formula  space group  case  functional  γ_surf [J/m^2]
KYO₂(SO₄)·H₂O (112̄) surface  P2₁/c, no. 14  -  ML-DFT-r2SCAN  0.5
BaMgO₆Pb₂ (001) surface  C2/m, no. 12  -  ML-DFT-r2SCAN  0.7
As₃SeYb₄ (100) surface  I4/mmm, no. 139  -  ML-DFT-r2SCAN  0.7
Y7S8  Fm-3m  (111) surface  ML-DFT-r2SCAN  1.0
In₄SSb₄Zn (112̄0) surface  R3m, no. 160  -  ML-r2SCAN+rVV10  0.5
LiO₄TaZn (001) surface  P4₃22, no. 95  -  ML-DFT-r2SCAN  1.0
Al₂Co₈Ga₃Mn₂Si (201) surface  P4mm, no. 99  -  ML-DFT-r2SCAN  2.2
Br₆CsRuTl (001) surface  P2₁/c, no. 14  -  ML-r2SCAN+rVV10  0.2
La₄Pd₃Rh (013) surface  Pmm2, no. 25  -  ML-DFT-r2SCAN  0.9
SrPd2Li2  I4/mmm  (105) surface  ML-DFT-r2SCAN  0.8
HgMnPd₂ (210) surface  Fm3̄m, no. 225  -  ML-r2SCAN+rVV10  1.7
MnN₂Si (120) surface  Pna2₁, no. 33  -  ML-DFT-r2SCAN  2.1